Rough figures, taken from calculations and perturbed at random

## wurtzite GaN, Zn_Ga-F_i complex
approximate HSE06 results
remark: Zn_Ga–F_i(+1) can rearrange into a lower defect; Zn_Ga–F_i can rearrange into a lower defect
transition level above valence band (+1/0): -0.11 eV

## diamond (C), O on C's site next to P on C's site
approximate HSE06 results
thermodynamic 0/-1 level above the valence band: 2.88 eV

## quartz (SiO2) (P3221), single Hf atom replacing Si directly beside the S_O substitutional defect
approximate HSE06 results
remark: Hf_Si–S_O(+3) may not be converged; the host may rearrange around Hf_Si–S_O(+2)
ε(+3/+2) above the valence band maximum: 0.77 eV

## wurtzite ZnO, substitutional Sn on the Zn sublattice
approximate HSE06 results
E(+2/+1) − E_VBM: 2.28 eV

## rhombohedral LaAlO3, complex of the O vacancy and a vacant O site
approximate HSE06 results
ε(+1/0) referenced to the valence band edge: 3.65 eV

## zinc-blende GaAs, nearest-neighbour pair of C at a site normally held by As and the Ga_As substitutional defect
approximate HSE06 results
E(0/-1) − E_VBM: 0.68 eV

## InGaZnO4 (P2/m), nearest-neighbour pair of the In monovacancy and a single Si atom replacing Ga, an ordered alloy
approximate HSE06 results
remark: Si_Ga–v_In can rearrange into a lower defect
position of the -1/-2 level above the VBM: 1.37 eV

## diamond cubic Si, In_Si-Cu_i complex
approximate HSE06 results
remark: at or just beyond a band edge in HSE06
(+1/0) level measured from the valence band maximum: -0.35 eV